# Approximate values from a learned model for known or invented materials (not first-principles results)

## Ge7WF32 (R3m)
ML-r2SCAN results
remark: without LO-TO splitting
highest zone-center phonon: 799 cm⁻¹

## La3NSe3 (P21/c)
ML-r2SCAN+rVV10 results
remark: without LO-TO splitting
highest zone-center phonon: 483 cm⁻¹

## MgAlSF5 (P1)
ML-r2SCAN+U results
remark: without LO-TO splitting
highest zone-center phonon: 759 cm⁻¹

## Ba2GaGe (P6/mmm)
ML-r2SCAN results
remark: without LO-TO splitting
highest zone-center phonon: 196 cm⁻¹

## NdTeBr (P63mc)
ML-r2SCAN+rVV10 results
remark: without LO-TO splitting
highest zone-center phonon: 165 cm⁻¹

## Rb3LuBe3V4O16 (P-1)
ML-r2SCAN results
remark: without LO-TO splitting
highest zone-center phonon: 1049 cm⁻¹

## NdMgSbO (P4/nmm)
ML-r2SCAN results
remark: without LO-TO splitting
highest zone-center phonon: 438 cm⁻¹

## LiCl (Fm-3m)
ML-r2SCAN results
remark: without LO-TO splitting
highest zone-center phonon: 204 cm⁻¹